Estimated by a model fitted to DFT

Compound & Method & Remark & Work of separation [J/m^2] \\
\hline
Au(111) [Fm$\bar{3}$m]/CaSb$_{2}$O$_{6}$(11$\bar{2}$0) [P$\bar{3}$1m] junction & estimated r²SCAN+rVV10 & this method failed a lab check: work of separation & 1.12 \\
Ac(110) [Fm$\bar{3}$m]/ScVO$_{4}$(101) [I4$_{1}$/amd] junction & estimated r²SCAN+rVV10 & this method failed a lab check: work of separation & 1.66 \\
AgMg(110) on MoN(10−11) (δ-MoN structure) & estimated r²SCAN+rVV10 & this method has passed no lab check, and failed one on pairs that react & 2.43 \\
NbGa$_{3}$(101) [I4/mmm]/Ru(0001) [P6$_{3}$/mmc] junction & estimated r²SCAN+rVV10 & - & 4.21 \\
Si(100) [Fd$\bar{3}$m]/InI(010) [Cmcm] junction & estimated r²SCAN+rVV10 & - & 0.76 \\
Sr$_{2}$Ru$_{3}$O$_{10}$(10$\bar{1}$) [C2/m]/KZnF$_{3}$(100) [Pm$\bar{3}$m] junction & estimated r²SCAN+rVV10 & this method failed a lab check: work of separation & 1.07 \\
CsF(100) [Fm$\bar{3}$m]/ZnSe(100) [F$\bar{4}$3m] junction & estimated r²SCAN+rVV10 & - & 0.37 \\
Ag(110) [Fm$\bar{3}$m]/TmNiSb(110) [F$\bar{4}$3m] junction & estimated r²SCAN+rVV10 & this method failed a lab check: work of separation & 1.82 \\
Fm-3m Rh(110) on P4/mmm CuAu(110) & estimated r²SCAN+rVV10 & - & 3.68 \\
R-3c Cr2O3(0001) on P212121 As2O5(110) & estimated r²SCAN+rVV10 & - & 1.31 \\
BaB$_{2}$O$_{4}$(11$\bar{2}$0) [R3c]/MgO(100) [Fm$\bar{3}$m] junction & estimated r²SCAN+rVV10 & - & 0.76 \\
MoSi$_{2}$(101) [I4/mmm]/PbBr$_{2}$(101) [Pnma] junction & estimated r²SCAN+rVV10 & this method failed a lab check: work of separation & 0.7 \\